## SnTeSe (space group C2/m, #12)
ML-r2SCAN+rVV10 results
dielectric loss factor ε″ at 633 nm wavelength: 9.1

## ordered Ba0.5Ca0.5BeF4 (space group I-4, #82)
ML-r²SCAN results
average ħω_LO: 44.4 meV

## C7H7NO3 (space group P-1), at 300 K
ML-r²SCAN results
90% thermal conductivity accumulation frequency: 184 cm^-1

## Pm-3m NiAl(110) on I4/mmm La2O2Te(103)
ML-r2SCAN+rVV10 with HSE06 band edges results
remark: this method failed a lab check
p-type SBH: 1.09 eV

## Pd3GeSb (space group C2/m, #12)
ML-r²SCAN results
energy of formation including the spin-orbit interaction: -0.34 eV/atom

## Ni5SiAs (space group P4/mmm, #123)
ML-r²SCAN results
v_m: 3.39 km s⁻¹

## CrHfTaO6 (space group P42nm)
ML-r2SCAN+U+rVV10 shifted to the HSE06 gap results
direct optical absorption coefficient α at λ = 589 nm: 0.0 per μm

## Ni2IrPt2 (space group C2/m)
ML-r2SCAN+rVV10 results
lowest energy among non-FM spin configurations, referenced to FM: 14 meV per magnetic atom